- P63/mmc Ru(10-10) on R-3c TeO3(11-20): ML-r2SCAN+rVV10 with HSE06 band edges (remark: this method failed a lab check) electron barrier height -0.23 eV
- GdTl3I6 [C2]: ML-r2SCAN+rVV10 hole eff. mass 0.93 m_0
- Y8Rh8RuNi7Mg8 [F-43m], (1 0 0) surface plane: ML-RPBE energy of oxygen adsorption with the revised Perdew–Burke–Ernzerhof (RPBE) functional -1.58 eV
- Rb2PtS2 (001) on Dy2O3 (110): ML-r2SCAN+rVV10 with HSE06 band edges (remark: 4f levels left out) ΔEv (Rb2PtS2 relative to Dy2O3) 1.96 eV
- Ti2V2SiC3 [P63/mmc], neutral Si vacancy, Si-rich: ML-r²SCAN energy of formation 1.03 eV
- MgGa2Te4 [I-4]: ML-r2SCAN+rVV10 r2SCAN-BTE orientationally averaged lattice thermal conductivity at 300 K in the isotopically pure limit 4.3 W/mK
- K3TlSeSCO3 [P3]: ML-r²SCAN formation enthalpy -1.42 eV per atom
- Ba0.49Ca0.33Si0.18O1.18 glass: ML-r2SCAN+rVV10 (remark: a learned potential made the glass) energy of formation ΔEf -3.11 eV per atom